Machine-learning estimates, not calculations

{"formula": "α-quartz SiO2", "case": "Na_Si substitutional defect as a nearest neighbour of the Sn-on-Si substitution", "xc": "surrogate HSE06", "binding energy evaluated at the conduction band's bottom [eV]": -1.32}
{"formula": "bixbyite In2O3", "case": "interstitial Fe next to N substituting for O", "xc": "surrogate HSE06", "binding energy associated with N_O(+3) + Fe_i(+2) → N_O–Fe_i(+5) [eV]": -1.45}
{"formula": "wurtzite AlN", "case": "Ca substituting for Al paired with a N atom at an interstitial site", "xc": "estimated HSE06", "binding energy (attraction positive) for Ca_Al(-1) + N_i(+1) → Ca_Al–N_i(0) [eV]": 1.05}
{"formula": "monoclinic HfO2", "case": "Ag-on-Hf substitution adjacent to Ca occupying one Hf site", "xc": "surrogate HSE06", "binding energy (positive if they attract) (Ag_Hf(0) + Ca_Hf(-2) → Ag_Hf–Ca_Hf(-2)) [eV]": 1.01}
{"formula": "zinc-blende SiGe", "case": "complex of an extra Fe atom between lattice sites and Sn substituting for Ge at nearest-neighbour separation, an ordered alloy", "xc": "surrogate HSE06", "energy lowering upon pairing, Sn_Ge(0) + Fe_i(+1) → Sn_Ge–Fe_i(+1) [eV]": 0.09}
{"formula": "rhombohedral LaAlO3", "sg": "R-3c", "case": "N_O-Si_La complex", "xc": "ML-HSE06", "binding energy for all-neutral constituents [eV]": 3.61}
{"formula": "HfZrO4", "sg": "Pc", "case": "In at a Zr site next to Si replacing a Hf atom, an ordered alloy", "xc": "surrogate HSE06", "fixed-charge binding energy (q = +2) [eV]": 0.43}
{"formula": "3C-SiC", "sg": "F-43m", "case": "substitutional Ge on the Si site adjacent to substitutional B on the C site", "xc": "estimated HSE06", "pair binding energy (B_C(-1) + Ge_Si(0) → B_C–Ge_Si(-1)) [eV]": 0.1}